Approximate values from a learned model (not simulated directly).

With ML-HSE06 with spin–orbit coupling, we obtain for Hg0.0625Mg0.9375Se/In0.375Al0.1875Ga0.4375As0.6875P0.3125 on InP(001) (remark: this method failed a lab check) a conduction band offset Ec(second layer) − Ec(first layer) of -0.39 eV.
With ML-DFT-r2SCAN, we obtain for amorphous In75Sn14Zn11 oxide (remark: a learned potential made the glass) a static dielectric constant of 15.9.
With ML-r2SCAN+rVV10, we obtain for ZrS₃ monolayer on a Ru(11-20) electrode an unrelaxed interfacial cleavage energy of 5.13 J/m2.
With ML-DFT-r2SCAN, we obtain for the a-SiO₂/a-HfO₂ interface with Al–Tl oxide interlayer (cation ratio 50:50) (remark: a learned potential made the glass; this method failed a lab check; the HfO2 is largely crystalline) a ΔVth of -0.729 V.
With ML-DFT-HSE06, we obtain for ordered K₀.₅Na₀.₅VO₃ [C2/c] a predicted band gap of 4.75 eV.
With ML-DFT-r2SCAN, we obtain for Li3MnAs2P11 [P1] (remark: without LO-TO splitting) a maximum zone-center phonon frequency (no LO-TO splitting) of 479 cm-1.
Calculations on I4/mcm W5Si3(100) on F-43m ZnSe(110) with ML-r2SCAN+rVV10 with HSE06 band edges (remark: this method failed a lab check) yield an n-type SBH of 0.79 eV.
Calculations on Sr₃WO₆ [I4₁/a] with ML-DFT-HSE06 yield a predicted band gap of 4.58 eV.
Calculations on a Ba₀.₅Sr₀.₅HfO₃/AgSbO₃ heterostructure, coherently strained to (001)-oriented KNbO₃ with an ML model of a dielectric-dependent hybrid with spin–orbit coupling (remark: this method failed a lab check) yield a conduction band offset Ec(second layer) − Ec(first layer) of -3.96 eV.
Calculations on two-layer LuAgP₂S₆ with ML-r2SCAN+rVV10 (remark: this method failed a lab check) yield an energy per unit area required to separate the layers of 0.244 J/m2.
With ML-DFT-r2SCAN, we obtain for YOs₂P₂(001) [I4/mmm] a γ_surf of 1.17 J/m2.
With ML-HSE06 with spin–orbit coupling, we obtain for an In₀.₄₃₇₅Al₀.₅₆₂₅As₀.₈₇₅P₀.₁₂₅/GaAs₀.₅P₀.₅ heterostructure, coherently strained to (001)-oriented InP (remark: this method failed a lab check) a conduction band offset Ec(second layer) − Ec(first layer) of -0.19 eV.
With ML-DFT-r2SCAN, we obtain for Ba₂AsF(01-12) [R-3m] a γ_surf of 0.42 J/m2.
Calculations on a film of AuSn₄(110) (Ccce) on AlGaN₂(100) (Pmc2₁) [wurtzite (11-20)] with ML-r2SCAN+rVV10 with HSE06 band edges (remark: this method failed a lab check) yield an n-type SBH of 1.87 eV.
Calculations on non-crystalline Si₁₄As₂₂S₆₄ (at.%) with an ML model of a learned potential yield a mass per unit volume of 2.31 g cm⁻³.
With ML-r2SCAN+rVV10, we obtain for a dilute Ni solute in C [P63/mmc] a solution energy referenced to the solute's elemental chemical potential of 5.54 eV.
Calculations on two-layer Zr₂AsTe₂ with ML-r2SCAN+rVV10 (remark: this method failed a lab check) yield an energy per unit area required to separate the layers of 0.359 J/m2.
With ML-DFT-r2SCAN, we obtain for Sn₆Ge [P4₂/ncm] (evaluated at temperature T = 300 K) a phonon thermal conductivity of the isotopically pure crystal of 12.6 W m-1 K-1.
Calculations on InSi₂C₂N(11-20) [R3m] with ML-DFT-r2SCAN yield a valence band maximum below the vacuum level of 5.01 eV.
Calculations on VPt₂Al₈ [Immm] with ML-DFT-r2SCAN yield a formation energy from the elements of -0.59 eV/atom.
Calculations on a NbB₂ contact to InGaAs₂(110) with ML-DFT-r2SCAN yield an energy per unit interface area of 1.32 J/m2.
Calculations on an As_Si center in La₂Si₂O₇ [P-1] (at the chemical potential limit most favorable to the defect) with ML-r2SCAN with HSE06 band edges (remark: further charges may be stable) yield a formation energy ΔEf with the Fermi level at the center of the bandgap of 0.88 eV.
Calculations on MoIrP(001) [Pnma] with ML-DFT-r2SCAN yield a F adsorption energy (r2SCAN) of -1.07 eV.
Calculations on a Va_Te center in AgInSnTe₄ [I-4] with ML-r2SCAN+rVV10 with HSE06 band edges (remark: further charges may be stable) yield a (0/−) CTL above the VBM of 0.92 eV.